| Formula | Space group | System | Theory | Remark | Result |
|---|---|---|---|---|---|
| tetragonal HfSiS(001) contact to orthorhombic YCuS2(100), lattice match 2 | - | - | ML-r2SCAN+rVV10 with HSE06 band edges | this method failed a lab check | electron injection barrier 1.10 eV |
| O12TeTi3W2 | P-43m, no. 215 | single Ti ↔ W site swap, charge: 0 | ML-r2SCAN | - | site-exchange energy for two neighboring atoms 0.17 eV |
| amorphous Zr24.5Hf7.1Y5.6O45.2N17.6 | - | - | ML-r2SCAN+rVV10 | a learned potential made the glass | energy of formation from the elements -3.11 eV per atom |
| Ag2Ce5Pd5 | C2/m, no. 12 | - | ML-r2SCAN | - | intraband plasma frequency 2.16 eV |
| F6PdRb2 | Fm-3m, no. 225 | H interstitial | ML-r2SCAN with HSE06 band edges | further charges may be stable | acceptor ionization energy (0/−) 3.92 eV |
| Al10Ge3O30Si9 | P4/mmm, no. 123 | - | ML-HSE06 | - | estimated bandgap energy 3.71 eV |
| F6In2MnRbTl | C2/m, no. 12 | - | ML-r2SCAN+U+rVV10 | - | me* 0.62 m0 |
| ML SnSe2 contacted by Mo(100) | - | - | ML-r2SCAN+rVV10 | - | energy per unit area to separate the interface into unrelaxed slabs 6.46 J/m2 |